Approximate values from a learned model for materials that may not exist.

ML-r2SCAN meta-GGA run on tetragonal CaCdBe(SO₄)F₄ (I4̄m2) finished: electron polaron binding = 198 meV
ML-r²SCAN+rVV10 and r²SCAN run on Ag2WSe4 (I-42m) finished: electron polaron binding = 2 meV
ML-r2SCAN meta-GGA run on triclinic In₁₂BTe₁₂As₃O₆ (P1̄) finished: electron polaron binding = 19 meV
ML-r2SCAN meta-GGA run on SiAs9 (C2/m) finished: electron polaron binding = 1 meV
ML-r2SCAN meta-GGA run on tetragonal Zn₂OTe (I4̄2d) finished: electron polaron binding = 15 meV
ML-r²SCAN+rVV10 and r²SCAN run on Sr15Y5As6P9 (Pnma) finished: electron polaron binding = 40 meV
ML-r²SCAN+rVV10 and r²SCAN run on tetragonal Al₂TeS₂ (I4₁md) finished: electron polaron binding = 31 meV
ML-r²SCAN+rVV10 and r²SCAN run on BiSbTe3 (P21/m) finished: electron polaron binding = 6 meV
ML-r2SCAN meta-GGA run on orthorhombic Na₂Si₂Se₅ (Cmcm) finished: electron polaron binding = 56 meV
ML-r2SCAN meta-GGA run on Ag2CdSiSe3S (P-1) finished: electron polaron binding = 13 meV
ML-r2SCAN meta-GGA run on monoclinic Rb₂CaZn₃CdSe₆ (P2₁) finished: electron polaron binding = 25 meV
ML-r2SCAN meta-GGA run on tetragonal CdZrN₂ (I4̄2d) finished: electron polaron binding = 51 meV
ML-r2SCAN meta-GGA run on cubic BaIn₂O₄ (Fd3̄m) finished: electron polaron binding = 80 meV
ML-r2SCAN meta-GGA run on rhombohedral RbLi₆NbO₆ (R3̄m) finished: electron polaron binding = 360 meV
ML-r²SCAN+rVV10 and r²SCAN run on monoclinic PdSeS (P2₁/c) finished: electron polaron binding = 4 meV
ML-r2SCAN meta-GGA run on monoclinic CsLiF₂ (C2/c) finished: electron polaron binding = 172 meV
ML-r2SCAN meta-GGA run on monoclinic Sr₂MgSi₂O₇ (P2₁/c) finished: electron polaron binding = 153 meV
ML-r2SCAN meta-GGA run on monoclinic MgAl₄O₇ (C2/c) finished: electron polaron binding = 174 meV
ML-r²SCAN+rVV10 and r²SCAN run on Ag2CdGeS4 (I-42m) finished: electron polaron binding = 13 meV
ML-r2SCAN meta-GGA run on cubic Ba₄Zr₃TeO₁₂ (Im3̄m) finished: electron polaron binding = 190 meV
ML-r²SCAN+rVV10 and r²SCAN run on monoclinic NbTeBr₃ (P2/c) finished: electron polaron binding = 27 meV
ML-r2SCAN meta-GGA run on rhombohedral GaSnAsO₆ (R3) finished: electron polaron binding = 83 meV
ML-r2SCAN meta-GGA run on LaScO3 (F-43m) finished: electron polaron binding = 237 meV
ML-r2SCAN meta-GGA run on orthorhombic MgZn₂S₃ (Cmc2₁) finished: electron polaron binding = 30 meV